crystal  symmetry  functional  electron effective mass m* [m_e]
AuRbPSeS<sub>2</sub>  I-4  ML-r²SCAN+rVV10  0.6
CaLaH<sub>12</sub>C<sub>14</sub>O<sub>12</sub>  P2<sub>1</sub>/m  ML-r²SCAN+rVV10  9
K2Ge4O9  C2/m  ML-r²SCAN  0.4
C<sub>24</sub>H<sub>16</sub>I<sub>4</sub>Cu<sub>2</sub>FeN<sub>8</sub>  P-1  ML-r²SCAN+rVV10  6
CaC2O4  C2/c  ML-r²SCAN+rVV10  5
InNa<sub>4</sub>NO<sub>6</sub>  Cc  ML-r²SCAN+U  0.6
Ce<sub>2</sub>CF<sub>4</sub>  R-3m  ML-r²SCAN+U  24
V<sub>3</sub>InO<sub>9</sub>  P2<sub>1</sub>/m  ML-r²SCAN+U  4